Predictions of a model fitted to DFT for known or invented materials (not simulated directly)

We ran ML-HSEsol on TiTh3O8 (Ia-3) and found that its low-frequency dielectric constant is 25.9.
When Cd3O7 (C2/c) is calculated with ML-r²SCAN+U and HSE06, the low-frequency dielectric constant is 9.1.